Machine-learning estimates, not calculations

cubic yttrium oxide [Ia-3, no. 206], lanthanum–zinc complex (LaY–ZnY)
functional: ML-HSE06 hybrid DFT
pairing energy for La(Y)^{0} + Zn(Y)^{-3} → (La(Y)–Zn(Y))^{-3} (energy released on pairing): 0.25 eV

rutile SnO2 [P42/mnm], Cl on O's site next to Ti on Sn's site
functional: ML-HSE06 hybrid DFT
pairing energy for neutral pair from neutral constituents (energy released on pairing): 0.37 eV

h-BN [P63/mmc], Ca on B's site next to O on N's site
functional: ML-predicted HSE06 hybrid DFT
pairing energy for Ca(B)^{-1} + O(N)^{0} → (Ca(B)–O(N))^{-1} (energy released on pairing): 3.06 eV

alpha-quartz silica, arsenic–sodium complex (As(Si)–Na(i))
functional: ML-estimated HSE06 hybrid DFT
pairing energy for Fermi level in the middle of the gap (energy released on pairing): 0.65 eV

wurtzite GaN [P63mc], vacancy of N next to a vacancy of N
functional: surrogate HSE06 hybrid DFT
pairing energy for V(N)^{0} + V(N)^{0} → (V(N)–V(N))^{0} (energy released on pairing): 1.07 eV

monoclinic HfO2 [P21/c], In on Hf's site next to interstitial Na
functional: surrogate HSE06 hybrid DFT
pairing energy for In(Hf)^{-1} + Na(i)^{-1} → (In(Hf)–Na(i))^{-2} (energy released on pairing): 0.39 eV

diamond cubic silicon, manganese–sodium complex (Mn(i)–Na(i))
functional: surrogate HSE06 hybrid DFT
pairing energy for neutral pair from neutral constituents (energy released on pairing): 0.35 eV

wurtzite ZnO [P63mc], P on Zn's site next to Sc on Zn's site
functional: surrogate HSE06 hybrid DFT
pairing energy for neutral pair from neutral constituents (energy released on pairing): -0.22 eV

MgO [Fm-3m], Be on Mg's site next to interstitial F
functional: ML-HSE06 hybrid DFT
pairing energy for Fermi level in the middle of the gap (energy released on pairing): 0.7 eV

alpha-quartz germanium dioxide, phosphorus–cobalt complex (P(O)–Co(i))
functional: ML-predicted HSE06 hybrid DFT
pairing energy for P(O)^{+2} + Co(i)^{+2} → (P(O)–Co(i))^{+4} (energy released on pairing): -0.93 eV

CuAu-I ordered InGaAs2 [P-4m2, no. 115], silver–tin complex (AgIn–SnIn), ordered alloy phase
functional: ML-estimated HSE06 hybrid DFT
pairing energy for neutral pair from neutral constituents (energy released on pairing): 0.81 eV

bixbyite indium oxide [Ia-3, no. 206], beryllium–magnesium complex (BeIn–MgIn)
functional: estimated HSE06 hybrid DFT
pairing energy for Fermi level at the conduction band minimum (energy released on pairing): -0.33 eV

β-silicon nitride, aluminum–lithium complex (Al(Si)–Li(i))
functional: ML-predicted HSE06 hybrid DFT
pairing energy for Al(Si)^{-1} + Li(i)^{-1} → (Al(Si)–Li(i))^{-2} (energy released on pairing): -0.27 eV

cubic scandium oxide, boron–hydrogen complex (B(Sc)–H(i))
functional: estimated HSE06 hybrid DFT
pairing energy for neutral pair from neutral constituents (energy released on pairing): 1.68 eV

rhombohedral LaAlO3 [R-3c], S on O's site next to interstitial H
functional: ML-HSE06 hybrid DFT
pairing energy for Fermi level at the valence band maximum (energy released on pairing): -0.64 eV

zircon (ZrSiO4), indium–lanthanum complex (InSi–LaZr)
functional: ML-predicted HSE06 hybrid DFT
pairing energy for In(Si)^{0} + La(Zr)^{-1} → (In(Si)–La(Zr))^{-1} (energy released on pairing): 0.07 eV

baddeleyite (zirconia), vacancy–carbon complex (V(O)–C(i))
functional: ML-estimated HSE06 hybrid DFT
pairing energy for V(O)^{+2} + C(i)^{0} → (V(O)–C(i))^{+2} (energy released on pairing): 1.57 eV

2H-tungsten diselenide, molybdenum–manganese complex (Mo(W)–Mn(i))
functional: estimated HSE06 hybrid DFT
pairing energy for Mo(W)^{0} + Mn(i)^{+3} → (Mo(W)–Mn(i))^{+3} (energy released on pairing): -0.03 eV

monoclinic gallium oxide, carbon–sulfur complex (CGa–SO)
functional: ML-HSE06 hybrid DFT
pairing energy for C(Ga)^{+1} + S(O)^{0} → (C(Ga)–S(O))^{+1} (energy released on pairing): 1.08 eV

diamond (C), substitutional Br atom complexed with a substitutional Mn atom
functional: estimated HSE06 hybrid DFT
pairing energy for neutral pair from neutral constituents (energy released on pairing): 3.45 eV

zinc-blende gallium antimonide, germanium–nickel complex (Ge(Ga)–Ni(i))
functional: estimated HSE06 hybrid DFT
pairing energy for neutral pair from neutral constituents (energy released on pairing): 0.01 eV

4H-silicon carbide, carbon–lithium complex (C(Si)–Li(i))
functional: surrogate HSE06 hybrid DFT
pairing energy for C(Si)^{0} + Li(i)^{+1} → (C(Si)–Li(i))^{+1} (energy released on pairing): 0.56 eV

InGaZnO4 [P2/m], Be on Ga's site next to Zr on Zn's site, an ordered alloy
functional: ML-estimated HSE06 hybrid DFT
pairing energy for Be(Ga)^{0} + Zr(Zn)^{+2} → (Be(Ga)–Zr(Zn))^{+2} (energy released on pairing): 0.18 eV

wurtzite aluminum nitride [P6_3mc, no. 186], scandium–yttrium complex (ScAl–YAl)
functional: ML-estimated HSE06 hybrid DFT
pairing energy for neutral pair from neutral constituents (energy released on pairing): -0.06 eV